Rough figures, taken from calculations and perturbed at random.

Checked the approximate r²SCAN segregation energy E$_{seg}$ from the Si$_{0.5}$Ge$_{0.5}$ interior for an interfacial Pb_Ge or Pb_Si defect in the Si$_{0.5}$Ge$_{0.5}$/Si(111) heterostructure (1.95×10¹⁴ atoms/cm²) (remark: the alloy is an ordered stand-in) and got 0.0 eV.
[approximate r2SCAN with HSE06 band edges] The Φ$_{Bp}$ for a Cr$_{3}$Ga contact to 6H-SiC (000$\bar{1}$) (remark: this method failed its lab check) is 2.34 eV.
At the approximate HSE level, the (-1/0) level's depth below the conduction band minimum for Ca on Al's site next to Mg on Al's site in wurtzite AlN (P63mc) is about 4.54 eV.
In the case of germanium interstitial migration in zircon-type HfSiO$_{4}$ (I4$_{1}$/amd, No. 141, q = 0) (remark: The lowest form's or the saddle's largest moves, in the smaller cell and then in HSE06, add up to over 0.8 Å, so HSE06's value is less sure), the [0 0 1] migration barrier from approximate HSE is about 0.46 eV.
Based on approximate HSE, the energy of the substitutional solute deep inside the Ge region, relative to the primary interface site for tin occupying the germanium site at the interface of GaAs grown on (001)-oriented germanium (1.55×10¹⁴ atoms/cm²) is estimated at about 0.2 eV.
Here the Φ$_{Bn}$ for a RuO$_{2}$ contact to GaP (110) (remark: this method failed a lab check: a barrier's change between two contacts on one III–V crystal; this method failed a lab check: a barrier's change between two nitrides or other such compounds on Si or Ge) is given by approximate r2SCAN with HSE06 band edges as about 1.4 eV.
The lowest calculated energy vs. the NN pair (charge +2, separation 4.5 Å) that approximate r²SCAN assigns to Si on Ga's site next to Si on Ga's site in wurtzite GaN (P63mc) is about -0.5 eV.
With exchange and correlation described by approximate PBE0, the (0/+1) level relative to the valence band maximum for O on F's site next to a vacancy of F in CaF2 (Fm-3m) is about 3.71 eV.
Evaluating the E$_{seg}$ relative to the bulk for the As_Si defect at film site 11 of Si/a-Ti$_{0.50}$Si$_{0.50}$ interface sample 6 (coordination environment: 5 Ti, 2 Si) with approximate HSE06 (VASP, unrelaxed, k points: 2) gives -0.4 eV.
Based on approximate HSE06 + SOC, the CBO (InP relative to In$_{0.8125}$Ga$_{0.1875}$As$_{0.6875}$P$_{0.3125}$) for the In$_{0.8125}$Ga$_{0.1875}$As$_{0.6875}$P$_{0.3125}$/InP heterojunction, pseudomorphic on InP(001) is estimated at about 0.4 eV.
Within the approximate HSE06 + SOC approximation, the E$_{seg}$ relative to the bulk for the Sn_Si defect at film site 1 of Si/a-Ti$_{0.50}$Si$_{0.50}$ interface sample 10 (coordination environment: 1 Ti, 3 Si) takes the value about -0.08 eV.
The approximate HSE number for the association energy for neutral defects (> 0 is attractive) of F on O's site next to F on O's site in beta-Ga2O3 (C2/m) is about -0.45 eV.
Modelling diffusion of the In$_\text{Zn}$-V$_\text{Zn}$ complex in zincblende ZnSe (F$\bar{4}$3m, No. 216, q = -1) with approximate HSE, one finds that the highest saddle-point energy for solute jumps is about 0.94 eV.
Modelling Fe on Ga's site next to interstitial Be in wurtzite GaN (P63mc) with approximate HSE, one finds that the (+1/+2) level's depth below the conduction band minimum is 1.93 eV.
Next is the In$_{0.5}$Al$_{0.5}$P/In$_{0.5}$Ga$_{0.5}$P(001) interface, where approximate HSE puts the CBO (In$_{0.5}$Al$_{0.5}$P relative to In$_{0.5}$Ga$_{0.5}$P) at 0.21 eV.
The approximate HSE prediction for the partition energy in Si$_{0.5}$Ge$_{0.5}$ relative to Si of Zn in place of Ge or Si at the interface of Si0.5Ge0.5 on Si(110) (1.19×10¹⁴ per cm²) (remark: the alloy is an ordered stand-in) is -0.58 eV.
Using approximate r²SCAN, we find that the band offset shift (In$_{0.25}$Ga$_{0.75}$As − GaAs) for antimony occupying the arsenic site at the boundary between the In$_{0.25}$Ga$_{0.75}$As layer and the underlying GaAs(001) (1.56×10¹⁴ atoms/cm²) is 0.00 eV.
At the approximate HSE level, the highest saddle-point energy for solute jumps for diffusion of the S$_\text{O}$-V$_\text{O}$ complex in rocksalt MgO (Fm$\bar{3}$m, No. 225, q = 0) is 5.03 eV.
